Estimates, from a fitted model

# ML-estimated enthalpy of formation [eV/atom]; ML-estimated volume per atom [Å³]
ThC$_{4}$ -0.20 12.64
SrPuO3 -3.4 15.48
SrPaLuO5 -3.7 14.65
U$_{2}$Hf -0.08 21.6
Am$_{2}$Se$_{3}$ -2.0 25.3
CoMgPu$_{2}$O$_{6}$ -2.9 11.74
GaThCo$_{2}$ -0.45 16.75
Cu$_{6}$ThS$_{8}$ -0.64 18.31
UMn -0.07 17.08
Pt$_{3}$Th -1.1 18.37
ThRb$_{2}$Cl$_{6}$ -2.5 31.4
Np$_{2}$P$_{3}$ -1.2 20.2
PuS$_{2}$ -1.9 20.7
U$_{2}$Na$_{6}$Sb$_{7}$As -0.53 28.6
RuUO$_{4}$ -2.5 12.14
U$_{2}$O$_{3}$ -3.4 14.75